{"compound": "K3BP2", "space_group": "No. 14", "system": "interstitial K (K_i), optimal growth conditions for forming the defect", "method": "ML-r2SCAN with HSE06 band edges", "remark": "further charges may be stable", "defect formation enthalpy with the Fermi energy at midgap [eV]": 0.45}
{"compound": "Nb3Rh/Ga2AsSb(001)", "method": "ML-DFT-r2SCAN", "specific interface energy γi [J m-2]": 0.56}
{"compound": "1L ZrS3 contacted by Sn(100)", "method": "ML-r2SCAN+rVV10", "unrelaxed W_sep [J m-2]": 0.36}
{"compound": "C12H18ClIrO", "space_group": "No. 2", "method": "ML-DFT-r2SCAN", "effective mass of holes [m₀]": 16.3}
{"compound": "LaMn2Be13Si2", "space_group": "No. 12", "method": "ML-DFT-r2SCAN", "Drude plasma frequency [eV]": 2.19}
{"compound": "CdSnN4O12", "space_group": "Pa-3", "method": "ML-DFT-r2SCAN", "r2SCAN electronic dielectric constant": 2.69}
{"compound": "ZrTaN2", "space_group": "No. 166", "system": "neutral N-site vacancy (V_N), N-rich conditions", "method": "ML-DFT-r2SCAN", "defect formation energy [eV]": 2.15}
{"compound": "PtTi5Zr6S24", "space_group": "No. 162", "system": "temperature: 300", "method": "ML-r2SCAN+rVV10", "isotopically pure average lattice thermal conductivity at 300 K (r2SCAN, BTE) [W/m·K]": 3.3}
{"compound": "cubic ThN(100) contact on C-type Lu2Si2O7(110)", "method": "ML-r2SCAN+rVV10 with HSE06 band edges", "remark": "this method failed a lab check", "n-type Schottky barrier [eV]": 1.18}
{"compound": "amorphous In19Sn6S75", "method": "ML-r2SCAN+rVV10", "remark": "a learned potential made the glass", "ΔEf [eV/atom]": -0.29}
{"compound": "Mg10Ni5Sc4O21", "space_group": "No. 15", "method": "ML-r2SCAN+U+rVV10", "remark": "without LO-TO splitting", "highest Γ-point phonon frequency [cm-1]": 645}
{"compound": "HgGa2SiAs4", "space_group": "No. 121", "system": "temperature: 300", "method": "ML-DFT-r2SCAN", "isotopically pure average lattice thermal conductivity at 300 K (r2SCAN, BTE) [W/m·K]": 5.5}
{"compound": "1L antimonene contacted by Tl(0001)", "method": "ML-r2SCAN+rVV10", "unrelaxed W_sep [J m-2]": 0.49}
{"compound": "amorphous 55ZnO-45HfO2 (mol%)", "method": "ML-r2SCAN+rVV10", "remark": "a learned potential made the glass", "mass per unit volume [g/cm3]": 7.71}
{"compound": "Mo", "system": "dilute Hf impurity", "method": "ML-DFT-r2SCAN", "solution energy relative to the elemental solute [eV]": -0.46}
{"compound": "hexagonal CdS(10-10) on top of cubic Nb3Pt(100)", "method": "ML-r2SCAN+rVV10", "remark": "this method failed a lab check", "work of interfacial separation [J m-2]": 2.38}
{"compound": "monoclinic AlGa3N4(010) [wurtzite (11-20)] deposited on sillenite-type Bi12SiO20(100)", "method": "ML-r2SCAN+rVV10 with HSE06 band edges", "valence-band offset (film minus the substrate) [eV]": 0.63}
{"compound": "YPd3", "space_group": "No. 166", "system": "(01-12) surface plane", "method": "ML-DFT-r2SCAN", "E_vac − EF [eV]": 4.09}
{"compound": "Cs2CuTaSe4", "space_group": "No. 70", "method": "ML-DFT-r2SCAN", "effective mass of electrons [m₀]": 2.32}
{"compound": "MgPtZn6", "space_group": "No. 123", "method": "ML-DFT-r2SCAN", "Drude plasma frequency [eV]": 7.39}
{"compound": "BaNd18Te21", "space_group": "No. 189", "system": "neutral Te-site vacancy (V_Te), Te-rich conditions", "method": "ML-r2SCAN+rVV10", "defect formation energy [eV]": 4.09}
{"compound": "I41/amd Mg2NF(001) on I41/a SrZnF4(001)", "method": "ML-r2SCAN+rVV10", "remark": "this method failed a lab check", "work of interfacial separation [J m-2]": 1.30}
{"compound": "Y0.5La0.5ScO3/KNbO3 heterojunction on a (001) CaSnO3 substrate", "method": "an ML model of a dielectric-dependent hybrid + SOC", "remark": "this method failed a lab check", "conduction-band offset (second layer minus the first layer) [eV]": -3.36}
{"compound": "In0.375Al0.625Sb/In0.75Al0.1875Ga0.0625As0.75Sb0.25 on InP(001)", "method": "ML-HSE06 + SOC", "remark": "this method failed a lab check", "conduction-band offset (second layer minus the first layer) [eV]": -0.70}
{"compound": "K4Hf5O12", "space_group": "No. 164", "system": "neutral O-site vacancy (V_O), O-rich conditions", "method": "ML-DFT-r2SCAN", "defect formation energy [eV]": 6.60}
{"compound": "ordered Zn0.6Cd0.4Se", "space_group": "No. 5", "method": "ML-DFT-r2SCAN", "electronic contribution to the dielectric constant": 6.47}
{"compound": "melt-quenched amorphous aluminum gallium oxynitride (Al0.6Ga0.4O0.285N0.81)", "method": "ML-r2SCAN+rVV10", "remark": "a learned potential made the glass", "E [GPa]": 180}
{"compound": "LaTa4FeO13", "space_group": "No. 150", "method": "ML-DFT-HSE06", "electronic contribution to the dielectric constant": 4.89}
{"compound": "P4/nmm ZrSiSe(001) on I-42d AgAlSe2(101), fit 2", "method": "ML-r2SCAN+rVV10", "remark": "this method failed a lab check", "work of interfacial separation [J m-2]": 0.26}
{"compound": "YGa2Ni4Ag", "space_group": "No. 62", "method": "ML-r2SCAN+rVV10", "shear modulus G [GPa]": 50}
{"compound": "face-centered cubic Pb(100) contact on SnSe(010) (Cmcm)", "method": "ML-r2SCAN+rVV10 with HSE06 band edges", "remark": "this method failed a lab check", "n-type Schottky barrier [eV]": 0.07}
{"compound": "La3Cu4Sn2Te4S8", "space_group": "No. 88", "method": "ML-DFT-r2SCAN", "estimated energy gap [eV]": 0.00}